| Formula | Symmetry | Method | Result |
|---|---|---|---|
| MgZn₃Te₃SO₁₆ | C2/m, #12 | ML-r²SCAN | mean phonon frequency 408 cm⁻¹ |
| EuLuSi | I4/mmm, #139 | ML-r²SCAN | molecular-field ordering temperature 115 K |